Machine-learning estimates

Formula & Symmetry & System & Method & Surface energy [J/m2] \\
\hline
AgBi$_{2}$O$_{10}$Ru$_{2}$Ta & #2 & (11-1) surface & ML-r2SCAN meta-GGA & 0.9 \\